Estimates from a network trained on simulations (not simulated directly).

ML-r2SCAN meta-GGA run on ReSi/4H-SiC(000-1) stack finished: interfacial energy = 1.9 J/m2
ML-r²SCAN+rVV10 with HSE06 band edges run on PbF4(001) [I4/mmm] with a Sr2PdO3(001) [Immm] overlayer finished: band offset VBM(Sr2PdO3) − VBM(PbF4) = 2.7 eV
ML-r2SCAN meta-GGA run on melt-quenched amorphous As–Se–S (50 at.% As, 24 at.% Se and 26 at.% S) (remark: a learned potential made the glass) finished: static relative permittivity ε_r = 10
ML-r²SCAN+rVV10 run on Ga(010) on top of LaAlO3(10−14) (rhombohedral perovskite type) (remark: this method failed a lab check) finished: W_sep = 1.0 J/m2
ML-r2SCAN meta-GGA run on intermetallic Ba6Ag2In (Immm, No. 71) finished: predicted bandgap = 0.0 eV
ML-r2SCAN meta-GGA run on crystalline Ti3AlN4/amorphous ZrO2 interface (remark: a learned potential made the glass) finished: work of adhesion W_ad for rigid separation = 2.2 J/m2
ML-r²SCAN+rVV10 run on Al(111) on top of LaScO3(001) (orthorhombic perovskite type) (remark: this method failed a lab check) finished: W_sep = 1.3 J/m2
ML-HSE06 hybrid DFT run on Ga4SbS3Cl3 (R-3m, No. 166) finished: predicted bandgap = 2.6 eV
ML-r2SCAN meta-GGA run on CeCd3P3 (P63/mmc), (10-10) surface finished: IP = 4.2 eV
ML-r²SCAN+rVV10 run on Os(0001) on top of TaC(110) (rock salt type) (remark: this method failed a lab check) finished: W_sep = 5.3 J/m2
ML-r2SCAN meta-GGA run on intermetallic Hf3Ru2Pt (Ibam, No. 72) finished: formation energy from the elements = -0.8 eV per atom
ML-r²SCAN+rVV10 run on SrCe2Te5 (strontium cerium telluride) (P21/c, No. 14) finished: modulus of rigidity = 23 GPa
ML-HSE06 hybrid DFT run on LaScIn12As2 (Cmmm) finished: predicted bandgap = 0.0 eV
ML-r²SCAN with hybrid band edges run on amorphous HfxSi1−xO2 (x = 0.9) in contact with 4H-SiC (remark: a learned potential made the glass; this method failed a lab check) finished: conduction band discontinuity (Hf0.9Si0.1O2 relative to 4H-SiC) = 1.1 eV
ML-r2SCAN meta-GGA run on amorphous Si52Y48 oxynitride with 22% N (remark: a learned potential made the glass) finished: predicted bandgap with tail states = 3.7 eV
ML-r2SCAN meta-GGA run on intermetallic Zr2MoTc (Fm-3m, No. 225) finished: formation energy from the elements = -0.1 eV per atom
ML-HSE06 hybrid DFT run on double perovskite Ca2InNbO6, O monovacancy (remark: further charges may be stable) finished: acceptor ionization energy (0/-) = 4.6 eV
ML-HSE06 hybrid DFT run on (100)-oriented ordered CaSe0.25S0.75 surface (Pm-3m, No. 221), from the bulk band edges finished: IP = 5.3 eV
ML-r²SCAN with HSE06 band edges run on YScZrO5 (yttrium scandium zirconium oxide) (P21/c, No. 14), Y-on-Zr antisite defect (remark: further charges may be stable) finished: donor level (+/0) above E_v = 0.6 eV
ML-r²SCAN+rVV10 run on Ni(111) on top of TaN-terminated Ta2N(11−21) (ε-Fe2N type) (remark: this method failed a lab check) finished: W_sep = 4.4 J/m2
an ML model of the study of adsorption in HSE06 (starting from r²SCAN's structures) run on Ba2Ga2O5 (barium gallium oxide) (Pbca, No. 61), (010) slab finished: energy of adsorption of OH from the Heyd–Scuseria–Ernzerhof (HSE06) functional = 1.2 eV
ML-HSE06 hybrid DFT run on Cd5SeS4 (R3m), P on Se's site (remark: further charges may be stable) finished: acceptor ionization energy (0/-) = 0.7 eV
ML-r2SCAN meta-GGA run on W2FePd (P4/nmm) finished: plasma energy ħω_p = 4.0 eV
ML-r²SCAN+rVV10 with HSE06 band edges run on MgAl2O4(110) [Fd-3m] contacted by Ni3P(110) [I-4] (remark: this method failed a lab check) finished: barrier height Φ_Bn = 3.6 eV
ML-r2SCAN meta-GGA run on MgBeSnGeN4 (P21/m), (102) surface finished: IP = 4.9 eV
ML-r²SCAN+rVV10 run on CuZn(110) on Li2SiO3(100) (lithium metasilicate structure) (remark: this method failed a lab check) finished: W_sep = 0.4 J/m2
ML-r²SCAN+rVV10 run on NiCu2GeP4 (P21, No. 4) finished: predicted bandgap = 0.0 eV
ML-r²SCAN+U+rVV10 run on PdPNO5 (Pmn21) finished: formation energy from the elements = -1.1 eV per atom
ML-r²SCAN+rVV10 run on AgMg(110) on top of AlF3(01−12) (rhombohedral trifluoride type) (remark: this method failed a lab check) finished: W_sep = 0.7 J/m2
ML-r²SCAN+rVV10 with HSE06 band edges run on Ca2SnO4(010) [Pbam] with a CdGeAs2(110) [I-42d] overlayer finished: band offset VBM(CdGeAs2) − VBM(Ca2SnO4) = 2.8 eV
ML-r2SCAN meta-GGA run on intermetallic YbZrCo4Sn2 (P3m1, No. 156) finished: room-temperature resistivity = 66 μΩ cm
ML-r2SCAN meta-GGA run on Ti3Hg2B4 (titanium mercury boride) (P-3m1, No. 164) finished: modulus of rigidity = 81 GPa